Machine-learning estimates, not calculations

diamond cubic Si in Fd-3m, interstitial Li with one Pd atom in place of a host Si atom as its nearest neighbour by ML-predicted HSE06 → association energy for Pd_Si(0) + Li_i(+1) → Pd_Si–Li_i(+1) 0.32 eV
4H-SiC in P63mc, complex of Mg in place of one Si atom and a F_i interstitial by estimated HSE06 → binding energy (positive if they attract) (between neutral defects) 3.21 eV